Predictions of a model fitted to DFT for known or invented materials (not calculations):

A tin vacancy (V_Sn) in zinc tin diphosphide [#122] was studied in ML-HSE (remark: further charges may be stable), where its trap level Et − Ev (0/+) equals 0.29 eV.
Interstitial nickel (Ni_i) in NiScAlS4 [#13] was studied in ML-r2SCAN+rVV10 with HSE06 band edges (remark: further charges may be stable), where its trap level Et − Ev (0/+) equals 1.56 eV.
Within ML-HSE, an antimony-on-selenium substitution (Sb_Se) in Co3TeSe2 [#9] (remark: further charges may be stable) is found to have a trap level Et − Ev (0/+) of 0.14 eV.
A vanadium vacancy (Vac_V) in zircon-type holmium vanadate was studied in ML-HSE (remark: further charges may be stable; 4f levels left out), where its trap level Et − Ev (0/+) equals 2.53 eV.
Interstitial Si in BaSiN2 [Cmce] was studied in ML-DD-RSH-CAM (remark: further charges may be stable), where its trap level Et − Ev (0/+) equals 2.92 eV.
Within ML-HSE, interstitial nickel (Ni_i) in NiZn3O4 [#31] (remark: further charges may be stable) is found to have a trap level Et − Ev (0/+) of 2.16 eV.
Within ML-HSE, a nitrogen-on-oxygen substitution (N_O) in lead fluoride sulfate [#15] (remark: further charges may be stable) is found to have a trap level Et − Ev (0/+) of 0.67 eV.
Interstitial hydrogen (H_i) in Ta2Pt3Se8 [#55] was studied in ML-r2SCAN with HSE06 band edges (remark: further charges may be stable), where its trap level Et − Ev (0/+) equals 0.99 eV.
Within ML-r2SCAN with HSE06 band edges, a lanthanum-on-strontium substitution (La_Sr) in strontium hafnium sulfide [#62] (remark: further charges may be stable) is found to have a trap level Et − Ev (0/+) of 2.28 eV.
Within ML-HSE, a protactinium antisite on the arsenic site (Pa_As) in CsPaAs2 [#164] (remark: further charges may be stable) is found to have a trap level Et − Ev (0/+) of 0.91 eV.
Within ML-HSE, an oxygen vacancy (V_O) in La2Ag2O2TeS [#99] (remark: further charges may be stable) is found to have a trap level Et − Ev (0/+) of 1.81 eV.
Within ML-HSE, a sulfur vacancy (V_S) in C9H7NS [#19] (remark: further charges may be stable) is found to have a trap level Et − Ev (0/+) of 0.16 eV.